Approximate values from a learned model for possibly hypothetical materials (not first-principles results):

compound & symmetry & method & predicted band gap with SOC [eV] \\
\hline
RbLiThCl$_{6}$ & P$\bar{3}$1c, #163 & ML-r2SCAN+rVV10 & 5.32 \\
Y$_{5}$Hf$_{2}$Ta$_{2}$C$_{6}$N$_{2}$ & Pmm2, #25 & ML-r2SCAN & 0.00 \\